Estimated by a model fitted to DFT

ML-r2SCAN+rVV10 gives Pnma SrZrO3(001) covered by Pm-3m ScF3(110) an ideal work of separation (W_sep) of 2.23 J m⁻².
ML-r2SCAN+rVV10 gives Pa-3 PdAs2(100) on P4/nmm NaMgAs(001) (remark: this method failed a lab check: work of separation) an ideal work of separation (W_sep) of 0.57 J m⁻².
ML-r2SCAN+rVV10 predicts that I-42m Cu2CdSiTe4(001) on F-43m ZnS(100) has an ideal work of separation (W_sep) of 0.69 J m⁻².
ML-r2SCAN+rVV10 predicts that F-43m ScNiBi(110) covered by Fm-3m GeTe(110) has an ideal work of separation (W_sep) of 1.66 J m⁻².
ML-r2SCAN+rVV10 gives P-3m1 Ba3MgNb2O9(11-20) on P21/m TiS3(001) an ideal work of separation (W_sep) of 0.4 J m⁻².
ML-r2SCAN+rVV10 gives Fm-3m KF(100) on I-42d CuGaS2(101) an ideal work of separation (W_sep) of 0.31 J m⁻².
ML-r2SCAN+rVV10 predicts that In(101) on Si3N4(10−10) (α-silicon nitride structure) (remark: this method failed its lab check) has a separation work of 1.52 J m⁻².
ML-r2SCAN+rVV10 predicts that P3221 SiO2(10-10) covered by Pm-3m TiTc(110) (remark: this method failed a lab check: work of separation) has an ideal work of separation (W_sep) of 3.29 J m⁻².